ML estimates for possibly hypothetical materials (not simulated directly):

ML-r2SCAN predicts that Ba2Au5Ga4 (space group Fmmm) has a transverse sound speed of 1.45 km/s.